* BaSc2Te4 in Pnma, Te-site N: ML-HSE06 (remark: further charges may be stable) acceptor ionization energy (1−/0) 0.02 eV
* Ca2ZrTaN4(1 1 1) surface in P2/m: ML-r²SCAN surface formation energy 1.08 J/m2
* ZnMn2S4 in Fd-3m, neutral Zn-site vacancy, Zn-rich: ML-r²SCAN defect formation enthalpy ΔH_f 2.39 eV
* In0.625Al0.25Ga0.125As/In0.0625Al0.125Ga0.8125As on GaAs(001): ML-HSE06+SOC (remark: this method failed a lab check) valence band step from In0.0625Al0.125Ga0.8125As to In0.625Al0.25Ga0.125As 0.13 eV
* GaN covered by a-Al0.7Er0.3O0.91N0.39: ML-r²SCAN with hybrid band edges (remark: a learned potential made the glass; this method failed a lab check; 4f levels left out) conduction band offset (Al0.7Er0.3O0.91N0.39 relative to GaN) 1.61 eV
* CdZnSi2Sb4(1 0 0) surface in I-4: ML-r²SCAN VBM depth below vacuum 4.76 eV
* amorphous Si18Se66S16: ML-r²SCAN+rVV10 (remark: a learned potential made the glass) mass per unit volume 3.40 g/cm³
* TiNbInBi in P63mc: ML-r²SCAN K_0 100 GPa